Approximate values: calculated results with some random noise added.

The value we adopt for the approximate hybrid DFT (HSE06) association energy (energy cost of separating the pair) for Fermi level at the valence band maximum of the Ta_Sn-V_O complex in rutile SnO2 (P42/mnm, tetragonal) is -0.90 eV.
Method: approximate hybrid DFT (HSE06); property: association energy (energy cost of separating the pair) for Se_As^+1 + Zn_Ga^-1 -> (Se_As–Zn_Ga)^0; structure: Se on As's site next to Zn on Ga's site in zinc-blende GaAs (F-43m); value: about 0.2 eV.
When Ga on Al's site next to Hf on Al's site in wurtzite AlN (P63mc) is treated with approximate hybrid DFT (HSE06), the association energy (energy cost of separating the pair) for Ga_Al^0 + Hf_Al^+1 -> (Ga_Al–Hf_Al)^+1 is about 0.54 eV.
[approximate hybrid DFT (HSE06)] The association energy (energy cost of separating the pair) for Al_La^+1 + Si_La^+1 -> (Al_La–Si_La)^+2 for Al on La's site next to Si on La's site in hexagonal La2O3 (P-3m1) is about 0.33 eV.
Approximate DFT (r2SCAN) predicts the association energy (energy cost of separating the pair) for Si_Ga^+1 + V_O^0 -> (Si_Ga–V_O)^+1 for Si on Ga's site next to a vacancy of O in beta-Ga2O3 (C2/m) to be -1.35 eV.
With approximate hybrid DFT (HSE06), the association energy (energy cost of separating the pair) for Y_Hf^0 + Zr_Hf^0 -> (Y_Hf–Zr_Hf)^0 for the Y_Hf-Zr_Hf complex in polar orthorhombic HfO2 (Pca21, orthorhombic) is about -0.25 eV.
For the F_O-Zr_Ga complex in beta-Ga2O3, the approximate hybrid DFT (HSE06) association energy (energy cost of separating the pair) for Fermi level at the conduction band minimum is about -0.38 eV.
